Machine-learning estimates, not calculations

Within ML-predicted r2SCAN+rVV10, monoclinic Y2MoO6 (100) covered by cubic YB12 (100) (remark: this method failed a lab check: work of separation) is found to have a work of separation of 2.1 J/m².
Within ML-predicted r2SCAN+rVV10, P63/mmc Mg(10-11) on R-3m BaTiF6(01-12) (remark: this method failed a lab check: work of separation) is found to have a work of separation of 0.8 J/m².
cubic YbHg (111) covered by cubic CoSi (111) was studied in ML-predicted r2SCAN+rVV10, where its work of separation equals 2.7 J/m².
Within ML-predicted r2SCAN+rVV10, Im-3m Mo(110) on P-3m1 CaCd2As2(0001) (remark: this method failed a lab check: work of separation) is found to have a work of separation of 2.1 J/m².
Within ML-predicted r2SCAN+rVV10, triclinic HfZrO4 (001) [baddeleyite (001)] covered by hexagonal Sr (0001) (remark: this method failed a lab check: work of separation) is found to have a work of separation of 1.4 J/m².
Within ML-predicted r2SCAN+rVV10, tetragonal InGaAs2 (112) [zincblende (110)] covered by cubic ZnSe (110) is found to have a work of separation of 1.2 J/m².
orthorhombic Ru2Si (010) covered by tetragonal TiGa3 (001) was studied in ML-predicted r2SCAN+rVV10, where its work of separation equals 4.2 J/m².
Within ML-predicted r2SCAN+rVV10, face-centered cubic Au (100) covered by monoclinic CoGe (110) is found to have a work of separation of 2.6 J/m².
hexagonal SrAs (10-10) covered by hexagonal V2AlC (0001) was studied in ML-predicted r2SCAN+rVV10 (remark: this method failed a lab check: work of separation), where its work of separation equals 2.7 J/m².
Within ML-predicted r2SCAN+rVV10, α-Ga (111) covered by cubic YPd3 (100) is found to have a work of separation of 3.4 J/m².
M-NdNbO4 (22-1) covered by trigonal Co2AlSi2 (0001) was studied in ML-predicted r2SCAN+rVV10 (remark: this method failed a lab check: work of separation), where its work of separation equals 1.4 J/m².
tetragonal CuBSe2 (103) covered by orthorhombic Fe3C (010) was studied in ML-predicted r2SCAN+rVV10 (remark: this method failed a lab check: work of separation), where its work of separation equals 2 J/m².
Within ML-predicted r2SCAN+rVV10, Nowotny–Juza LiZnN (110) covered by trigonal BaMg2Bi2 (10-11) is found to have a work of separation of 1.1 J/m².
Within ML-predicted r2SCAN+rVV10, tetragonal YB4 (001) covered by hexagonal NdGa2 (0001) is found to have a work of separation of 3.8 J/m².
Within ML-predicted r2SCAN+rVV10, NaCl-type KI (100) covered by cubic AlP (100) is found to have a work of separation of 0.5 J/m².
Within ML-predicted r2SCAN+rVV10, Fm-3m ThGe(100) on F-43m GaAs(100) (remark: this method failed a lab check: work of separation) is found to have a work of separation of 1.3 J/m².
Within ML-predicted r2SCAN+rVV10, tetragonal NbAs (101) covered by cubic LaSe (100) is found to have a work of separation of 2.1 J/m².
Within ML-predicted r2SCAN+rVV10, tetragonal CdZnTe2 (112) [zincblende (110)] covered by tetragonal Sn (100) (remark: this method failed a lab check: work of separation) is found to have a work of separation of 0.5 J/m².
Within ML-predicted r2SCAN+rVV10, hexagonal BeO (11-20) covered by MgCu2-type ScNi2 (111) (remark: this method failed a lab check: work of separation) is found to have a work of separation of 1.1 J/m².
hexagonal NiSb (10-11) covered by cubic TaN (100) was studied in ML-predicted r2SCAN+rVV10, where its work of separation equals 2.4 J/m².
Within ML-predicted r2SCAN+rVV10, anti-ThCr2Si2-type Gd2BiO2 (001) covered by orthorhombic Pd3Te2 (010) is found to have a work of separation of 2.7 J/m².
Within ML-predicted r2SCAN+rVV10, Pm-3m ScAl3(110) on R-3c Al2O3(0001) (remark: this method failed a lab check: work of separation) is found to have a work of separation of 1.8 J/m².
Within ML-predicted r2SCAN+rVV10, a film of Bi (0001) on Ti-terminated Ti2SC (0001) (211 MAX type) (remark: this method has passed no lab check, and failed one on pairs that react) is found to have a work of separation of 1.9 J/m².
Within ML-predicted r2SCAN+rVV10, I4/mmm Sr4P2O(110) on I4/m Ga2Te5(100) is found to have a work of separation of 0.6 J/m².